Surrogate-model predictions

{"formula": "hexagonal La2O3", "sg": "P-3m1", "case": "nearest-neighbor pair of tellurium at an oxygen site and a scandium atom occupying a lanthanum site", "xc": "ML-HSE06", "binding energy (positive if they attract) (Fermi level at mid-gap) [eV]": 0.98}
{"formula": "BN", "sg": "P63/mmc", "case": "Ru migration by the interstitial mechanism, hexagonal, charge +2", "xc": "estimated HSE06", "migration enthalpy [eV]": 0.85}
{"formula": "monoclinic ZrO2", "case": "C_Zr-Be_i pair", "xc": "ML-estimated HSE06", "remark": "shallow levels aren't counted", "-2/-3 transition level relative to the CBM (downward) [eV]": 0.33}
{"formula": "4H-SiC", "case": "substitutional S on the Si site and interstitial O side by side", "xc": "ML-estimated HSE06", "remark": "shallow levels aren't counted", "ε(+2/0) − E_V [eV]": 1.19}
{"formula": "ZnTe", "sg": "F-43m", "case": "W_i carrying total charge 0, zinc-blende", "xc": "surrogate r2SCAN", "hopping barrier for long-range diffusion [eV]": 1.07}
{"formula": "alpha-quartz SiO2", "case": "Fe atom at an interstitial site paired with a Si_i interstitial", "xc": "ML-estimated HSE06", "binding energy for all-neutral constituents [eV]": 1.42}
{"formula": "zinc-blende GaAs", "case": "Sc replacing a Ga atom paired with a V_As vacancy", "xc": "ML-estimated HSE06", "binding energy, neutral complex from neutral partners [eV]": 0.71}
{"formula": "diamond cubic Si", "sg": "Fd-3m", "case": "Zr at a Si site paired with an extra, interstitial F atom", "xc": "ML-estimated HSE06", "association energy for Zr_Si(0) + F_i(+1) → Zr_Si–F_i(+1) [eV]": 0.65}
{"formula": "bixbyite In2O3", "case": "nearest-neighbour pair of an extra Na atom between lattice sites and the Ga_In substitutional defect", "xc": "ML-estimated HSE06", "fixed-charge binding energy for Ga_In(0) + Na_i(+1) → Ga_In–Na_i(+1) [eV]": 0.23}
{"formula": "ZnSe", "sg": "F-43m", "case": "Fe migration by the interstitial mechanism, zinc-blende, charge +2", "xc": "surrogate r2SCAN", "hopping barrier for long-range diffusion [eV]": 0.53}
{"formula": "bixbyite Y2O3", "case": "Al on Y's site next to interstitial Na", "xc": "ML-predicted HSE06", "binding energy (positive if they attract) (Al_Y(0) + Na_i(+1) → Al_Y–Na_i(+1)) [eV]": 0.52}
{"formula": "m-HfO2", "case": "C_i-Na_i complex", "xc": "estimated HSE06", "remark": "shallow levels aren't counted", "transition level for +3/+2 relative to the VBM [eV]": 2.67}
{"formula": "cubic InP", "sg": "F-43m", "case": "Si on In's site next to Zr on In's site", "xc": "ML-HSE06", "binding energy when E_F lies at the valence band's top [eV]": -0.28}
{"formula": "hafnon, HfSiO4", "case": "B on Hf's site next to Sb on Hf's site", "xc": "ML-predicted HSE06", "remark": "shallow levels aren't counted", "transition level for +2/+1 relative to the VBM [eV]": 0.23}
{"formula": "bulk 2H-WSe2", "case": "O substituting for Se next to one Fe atom in an interstitial position", "xc": "ML-predicted HSE06", "binding energy for all-neutral constituents [eV]": 0.13}
{"formula": "ZrSiO4", "case": "interstitial Br, q = +1, zircon-type", "xc": "ML-estimated HSE06", "migration barrier [eV]": 0.28}
{"formula": "β-Si3N4", "case": "nearest-neighbor pair of a Fe_i interstitial and Mg at a Si site", "xc": "estimated HSE06", "association energy for Mg_Si(-1) + Fe_i(+1) → Mg_Si–Fe_i(0) [eV]": 2.42}
{"formula": "HfZrO4", "sg": "Pc", "case": "nearest-neighbour pair of the As-on-O substitution and one Ti atom in place of a host Zr atom, an ordered alloy", "xc": "ML-HSE06", "energy released by the reaction As_O(-1) + Ti_Zr(-2) → As_O–Ti_Zr(-3) [eV]": 0.05}
{"formula": "rhombohedral LaAlO3", "sg": "R-3c", "case": "complex of Sn in place of one La atom and interstitial Cu", "xc": "ML-HSE06", "binding energy (positive if they attract) (Fermi level at the conduction band's bottom) [eV]": 0.91}
{"formula": "C", "sg": "Fd-3m", "case": "Cr(i) in the 0 charge state, diamond-cubic", "xc": "estimated HSE06", "rate-limiting migration barrier [eV]": 2.57}
{"formula": "ZnS", "case": "Sb_Zn–V_Zn complex [+1], zinc-blende", "xc": "ML-estimated r2SCAN", "migration enthalpy [eV]": 1.9}
{"formula": "cubic Sc2O3", "sg": "Ia-3", "case": "Ba_Sc substitutional defect adjacent to the Be_i defect", "xc": "estimated HSE06", "binding energy (positive if they attract) (Ba_Sc(-1) + Be_i(0) → Ba_Sc–Be_i(-1)) [eV]": 0.31}
{"formula": "GaP", "sg": "F-43m", "case": "N migration by the vacancy mechanism, zinc-blende, on P's site, paired with a vacancy of P, charge +3", "xc": "surrogate HSE06", "migration barrier [eV]": 2.34}
{"formula": "rutile SnO2", "case": "Ta in place of one Sn atom next to a Mn_i interstitial", "xc": "surrogate HSE06", "binding energy for Ta_Sn(+1) + Mn_i(+3) → Ta_Sn–Mn_i(+4) [eV]": -0.9}